Crystal	Method	Remark	Work of separation [J/m²]
NaF(100)/body-centered cubic W(100) junction, coincidence cell 3	ML-r2SCAN+rVV10	this method failed a lab check	0.8